Q: What does ML-r²SCAN give for AgSrP in Pnma (at 300 K)?
A: The frequency below which heat is carried (90%) is 126 cm-1.

Q: What does ML-r²SCAN give for SrBa2K2Si3O10 in Pbcm (at 300 K)?
A: The frequency below which heat is carried (90%) is 228 cm-1.

Task: estimate the ML-r2SCAN+rVV10 result for MnMg4S5 in I-4 (at 300 K).
Answer: frequency below which heat is carried (90%) 130 cm-1

Task: estimate the ML-r²SCAN result for YLuB2O6 in C2/m (at 300 K).
Answer: frequency below which heat is carried (90%) 186 cm-1

Q: What does ML-r2SCAN+U give for Sb3B7O13Re in F-43c (at 300 K)?
A: The frequency below which heat is carried (90%) is 217 cm-1.

Q: What does ML-r2SCAN+rVV10 give for BaSe in Fm-3m (at 300 K)?
A: The frequency below which heat is carried (90%) is 92 cm-1.

Task: estimate the ML-r²SCAN result for Sr3BaGe2 in Pmc2_1 (at 300 K).
Answer: frequency below which heat is carried (90%) 104 cm-1

Task: estimate the ML-r²SCAN result for La2Sr2O5 in Pbca (at 300 K).
Answer: frequency below which heat is carried (90%) 151 cm-1